Surrogate-model predictions

With ML-estimated r2SCAN+rVV10, we obtain for a NbGe$_{2}$(10$\bar{1}$1)/LaRu$_{2}$(111) junction an ideal work of separation (W$_{sep}$) of 3.1 J/m^2.

Calculations on Pm-3m PdCu3(100) on Fd-3m La2Sn2O7(100) with ML-estimated r2SCAN+rVV10 (remark: this method failed a lab check: work of separation) yield an ideal work of separation (W$_{sep}$) of 1.5 J/m^2.

Calculations on Imm2 SrSi6N8(010) on P4/mbm KAlF4(001) with ML-estimated r2SCAN+rVV10 yield an ideal work of separation (W$_{sep}$) of 0.2 J/m^2.

With ML-estimated r2SCAN+rVV10, we obtain for Li(110)/MgWO$_{4}$($\bar{1}$11) (remark: this method failed a lab check: a work of adhesion's change between two substrates) a separation work of 1.7 J/m^2.